Estimates, from a fitted model

Columns: ML-estimated volume per atom [Å^3]; ML-estimated thermal conductivity [W/(m K)]; ML-estimated bulk modulus K [GPa]; ML-estimated highest optical mode frequency [cm⁻¹]; ML-estimated ΔH_f [eV/atom]
CsHfWO6, 15.95 2.04 90 990 -2.81
Na3Sm9B8O27, 12.05 1.74 110 1300 -3.27
triclinic AlH4I3N2Zr4 (P-1, no. 2), 17.73 4.44 44 1400 -1.08
Mo2S2O7H2, 14.18 2.00 20 1900 -1.38
Na6ZnGe2, 26.4 1.14 23 250 -0.21
CePtAs, 21.6 2.13 100 200 -1.32
CuPbO3, 13.09 3.78 54 630 -0.86
SrLuCu0.3Na0.7Se3, 25.4 1.25 47 210 -1.89
Nd3Mn4P4O2, 17.10 3.18 90 460 -1.66
Ba2ZnTi2S6O, 22.8 0.81 54 650 -1.95
CuAgH6C6N4, 11.53 1.65 14 3500 0.16
Bi2ZrBr6 (P4/mnc), 32.8 0.62 18 230 -1.07
orthorhombic BaNa2Se2 (Pnma, no. 62), 29.3 2.00 30 190 -1.70
F2O7V2Zr2, 12.64 2.85 110 900 -3.22
MoAl6BI14, 36.2 0.83 13 630 -0.62
Dy5Co3Ge2Bi11, 25.0 9.5 70 200 -0.48
CaB3Mo, 11.47 18.0 170 840 -0.47
monoclinic VNiO3 (P21/c, no. 14), 9.76 4.81 180 720 -2.02
Ni2Sb, 14.10 30.3 150 260 -0.23
Eu2ScBiO6, 13.88 2.55 130 660 -3.06
Cd2LaPO6, 13.45 2.02 110 1000 -2.53
DyCuIr2O8, 11.49 4.31 180 750 -1.46
CsF·2H2O, 12.96 0.97 15 3300 -1.49
Nb2CoLa2, 23.4 3.94 64 230 -0.04
Ba4MgB4H6C2O18, 11.24 1.45 58 2700 -2.38
B2Pb2Se5, 23.1 0.87 31 840 -0.35
Na2Yb3SbO8, 12.78 3.43 110 710 -2.92
InMn(MoO4)2, 14.80 2.32 67 920 -2.01
RbAuTe2O8, 15.11 2.69 55 820 -1.05
WO2F2, 14.01 2.99 35 1100 -2.42
GaPd3, 14.44 38.7 170 220 -0.51
K0.98Na0.02SnF3, 19.06 1.08 19 480 -2.64